Compound	Space group	Case	Functional	Remark	Transition level above valence band (+1/0) [eV]
Ag$_2$BiGaS$_4$	Pmn2$_1$	C atom occupying a Bi lattice site	ML-HSE06	further charges may be stable	0.40